Values estimated by a neural network for known or invented materials

When a F_O center in Y₂Ge₂O₇ (space group C2/m, No. 12) is calculated with ML-HSE (remark: further charges may be stable), the transition level above valence band (0/-1) is 4.18 eV.

When a Ta_Th center in ThNBr (space group P4/nmm, No. 129) is calculated with ML-r2SCAN+rVV10 with HSE06 band edges (remark: further charges may be stable), the transition level above valence band (0/-1) is 3.47 eV.

When a N_O center in Hf₃SiO₈ (space group I4̄2m, No. 121) is calculated with ML-HSE (remark: further charges may be stable), the transition level above valence band (0/-1) is 1.90 eV.

When a Fe_Zr center in zirconium tin selenide (Zr₃Sn₂Se₈) (space group C2/m, No. 12) is calculated with ML-HSE (remark: further charges may be stable), the transition level above valence band (0/-1) is 0.00 eV.

We ran ML-HSE on a V_Ir center in IrAsS (space group P2₁3, No. 198) (remark: further charges may be stable) and found that its transition level above valence band (0/-1) is 1.25 eV.

When Te vacancy in ScSbTe3 (space group Pnma) is calculated with ML-DD-RSH-CAM (remark: further charges may be stable), the transition level above valence band (0/-1) is 0.65 eV.

When C on Se's site in CaIn2Se4 (space group Fddd) is calculated with ML-r2SCAN with HSE06 band edges (remark: further charges may be stable), the transition level above valence band (0/-1) is 1.37 eV.

We ran ML-r2SCAN with HSE06 band edges on a Li_Sr center in strontium bismuth tantalum oxide (SrBi₂Ta₂O₉) (space group Cmc2₁, No. 36) (remark: further charges may be stable) and found that its transition level above valence band (0/-1) is 0.83 eV.

We ran ML-HSE on a Si_V center in cubic HfV₂O₇ (space group Pa3̄, No. 205) (remark: further charges may be stable) and found that its transition level above valence band (0/-1) is 0.92 eV.

When a Se_Al center in copper aluminum selenide (CuAl₅Se₈) (space group C2, No. 5) is calculated with ML-r2SCAN+rVV10 with HSE06 band edges (remark: further charges may be stable), the transition level above valence band (0/-1) is 0.78 eV.

We ran ML-r2SCAN with HSE06 band edges on Al vacancy in LuAl7N8 (space group Cm) (remark: further charges may be stable) and found that its transition level above valence band (0/-1) is 1.56 eV.

When interstitial H in K5Na3Mo4O16 (space group P1) is calculated with ML-HSE (remark: further charges may be stable), the transition level above valence band (0/-1) is 4.99 eV.

When a Pd_Mg center in Mg₂SiO₄ (space group Cmc2₁, No. 36) is calculated with ML-HSE (remark: further charges may be stable), the transition level above valence band (0/-1) is 4.67 eV.

When a N_O center in Sc₂(SeO₃)₂(SeO₄) (space group P2₁/c, No. 14) is calculated with ML-DD-RSH-CAM (remark: further charges may be stable), the transition level above valence band (0/-1) is 3.79 eV.

When an As_O center in BaSbO₂Cl (space group Cmcm, No. 63) is calculated with ML-DD-RSH-CAM (remark: further charges may be stable), the transition level above valence band (0/-1) is 2.62 eV.

When a N_S center in SiS₂ (space group P2₁/c, No. 14) is calculated with ML-r2SCAN with HSE06 band edges (remark: further charges may be stable), the transition level above valence band (0/-1) is 1.30 eV.

When Sn on Mg's site in Sr2Mg4Sn3O12 (space group P-1) is calculated with ML-HSE (remark: further charges may be stable), the transition level above valence band (0/-1) is 4.39 eV.

When a Zn_Si center in SiO₂ (space group Cc, No. 9) is calculated with ML-r2SCAN with HSE06 band edges (remark: further charges may be stable), the transition level above valence band (0/-1) is 2.86 eV.

When a Se_Ag center in potassium silver selenide (K₄Ag₂Se) (space group I4̄2d, No. 122) is calculated with ML-r2SCAN+rVV10 with HSE06 band edges (remark: further charges may be stable), the transition level above valence band (0/-1) is 1.01 eV.

When a Ba_Zn center in ZnCO₃ (space group R3̄c, No. 167) is calculated with ML-r2SCAN with HSE06 band edges (remark: further charges may be stable), the transition level above valence band (0/-1) is 5.47 eV.

We ran ML-r2SCAN+rVV10 with HSE06 band edges on an Al_Sn center in kesterite Ag₂ZnSnTe₄ (remark: further charges may be stable) and found that its transition level above valence band (0/-1) is 0.03 eV.

When a Mg_Ca center in calcium copper telluride (Ca₂Cu₂Te₃) (space group R3̄m, No. 166) is calculated with ML-DD-RSH-CAM (remark: further charges may be stable), the transition level above valence band (0/-1) is 1.69 eV.

When a Nb_Mo center in VIn₂Mo₂O₉F₅ (space group C2/m, No. 12) is calculated with ML-DD-RSH-CAM (remark: further charges may be stable), the transition level above valence band (0/-1) is 3.20 eV.

We ran ML-HSE on a Cr_Na center in sodium magnesium tin selenide (Na₂MgSnSe₄) (space group P4/nbm, No. 125) (remark: further charges may be stable) and found that its transition level above valence band (0/-1) is 2.23 eV.

We ran ML-r2SCAN with HSE06 band edges on N on O's site in CuInW2O8 (space group C2/c) (remark: further charges may be stable) and found that its transition level above valence band (0/-1) is 0.31 eV.

When Cl on O's site in BaZnP2O7 (space group P-1) is calculated with ML-HSE (remark: further charges may be stable), the transition level above valence band (0/-1) is 4.55 eV.

When a N_O center in lutetium bismuth oxide (LuBiO₃) (space group C2/c, No. 15) is calculated with ML-r2SCAN with HSE06 band edges (remark: further charges may be stable), the transition level above valence band (0/-1) is 1.66 eV.

We ran ML-DD-RSH-CAM on a V_Zn center in zinc zirconium tungsten oxide (ZnZr₂WO₈) (space group I4̄2m, No. 121) (remark: further charges may be stable) and found that its transition level above valence band (0/-1) is 2.01 eV.

We ran ML-r2SCAN with HSE06 band edges on a V_O center in BaSr₇Y₄H₄O₁₂ (space group P4/n, No. 85) (remark: further charges may be stable) and found that its transition level above valence band (0/-1) is 4.68 eV.

When a S_F center in magnesium gold fluoride (MgAu₂F₈) (space group P2₁/c, No. 14) is calculated with ML-r2SCAN with HSE06 band edges (remark: further charges may be stable), the transition level above valence band (0/-1) is 3.62 eV.

When an Oᵢ center in Be₂SiO₄ (space group I4̄, No. 82) is calculated with ML-HSE (remark: further charges may be stable), the transition level above valence band (0/-1) is 4.46 eV.

We ran ML-DD-RSH-CAM on a V_As center in mercury arsenide (HgAs₄) (space group P2₁2₁2₁, No. 19) (remark: further charges may be stable) and found that its transition level above valence band (0/-1) is 0.26 eV.